Q: What does ML-r²SCAN+U and HSE06 give for triclinic Ta₄VO₁₂ (P1, no. 1)?
A: The largest shear thickness coupling k2 is 9.5 %.

Q: What does ML-r²SCAN+rVV10 and r²SCAN give for trigonal AgC₂N₃ (P3₁21, no. 152)?
A: The largest shear thickness coupling k2 is 0.6 %.

Q: What does ML-r²SCAN+rVV10 and r²SCAN give for SrPb6Cu2Se2S6 (P1)?
A: The largest shear thickness coupling k2 is 6.0 %.

Q: What does ML-r2SCAN give for cubic Sr₄Al₆O₁₂S (I4̄3m, no. 217)?
A: The largest shear thickness coupling k2 is 7.3 %.

Task: estimate the ML-r²SCAN+rVV10 and r²SCAN result for MgCd2ZnTe4 (I-4).
Answer: largest shear thickness coupling k2 0.4 %

Q: What does ML-r²SCAN+U and HSE06 give for monoclinic TiCr₂O₈ (Cm, no. 8)?
A: The largest shear thickness coupling k2 is 5.6 %.

Q: What does ML-r2SCAN give for orthorhombic Ca₂ZnP₂ (Cmc2₁, no. 36)?
A: The largest shear thickness coupling k2 is 12.1 %.

Q: What does ML-r2SCAN give for monoclinic ScO₂ (Cc, no. 9)?
A: The largest shear thickness coupling k2 is 2.7 %.

Q: What does ML-r2SCAN give for triclinic BaYMgNbO₆ (P1, no. 1)?
A: The largest shear thickness coupling k2 is 1.9 %.

Task: estimate the ML-r²SCAN+U and HSE06 result for trigonal GdSiBO₅ (P3₁, no. 144).
Answer: largest shear thickness coupling k2 1.5 %

Task: estimate the ML-r²SCAN+rVV10 and r²SCAN result for tetragonal HoAgTe₂ (P4̄2₁m, no. 113).
Answer: largest shear thickness coupling k2 2.1 %

Q: What does ML-r2SCAN give for monoclinic BaGaFeO₄ (C2, no. 5)?
A: The largest shear thickness coupling k2 is 9.6 %.

Q: What does ML-r²SCAN+rVV10 and r²SCAN give for tetragonal BaInSe₂ (I4̄2m, no. 121)?
A: The largest shear thickness coupling k2 is 3.1 %.

Q: What does ML-r²SCAN+U and HSE06 give for hexagonal CaSr₃Ti₄O₁₂ (P6̄m2, no. 187)?
A: The largest shear thickness coupling k2 is 15.6 %.

Task: estimate the ML-r2SCAN result for cubic ScNiSb (F4̄3m, no. 216).
Answer: largest shear thickness coupling k2 0.1 %

Q: What does ML-r2SCAN give for Fe15RuP64 (Pna21)?
A: The largest shear thickness coupling k2 is 0.0 %.

Task: estimate the ML-r²SCAN+rVV10 and r²SCAN result for tetragonal AgGaSiSe₄ (I4̄, no. 82).
Answer: largest shear thickness coupling k2 1.0 %

Q: What does ML-r²SCAN+rVV10 and r²SCAN give for orthorhombic Ga₂Te₃ (Imm2, no. 44)?
A: The largest shear thickness coupling k2 is 1.1 %.

Task: estimate the ML-r²SCAN+rVV10 and r²SCAN result for orthorhombic Ga₄As₃P (Pmm2, no. 25).
Answer: largest shear thickness coupling k2 0.5 %

Q: What does ML-r2SCAN give for monoclinic SrPtTeS₆ (C2, no. 5)?
A: The largest shear thickness coupling k2 is 6.2 %.

Q: What does ML-r²SCAN+rVV10 and r²SCAN give for orthorhombic Cs₄Nd₃ErGe₄Se₁₆ (P2₁2₁2₁, no. 19)?
A: The largest shear thickness coupling k2 is 0.2 %.

Q: What does ML-r2SCAN give for monoclinic Zr₄VGa₂BiPt₄ (Cm, no. 8)?
A: The largest shear thickness coupling k2 is 0.4 %.

Q: What does ML-r2SCAN give for monoclinic GaSi₃C₃N (Pm, no. 6)?
A: The largest shear thickness coupling k2 is 0.4 %.

Q: What does ML-r2SCAN give for hexagonal La₃BeAlS₇ (P6₃, no. 173)?
A: The largest shear thickness coupling k2 is 10.7 %.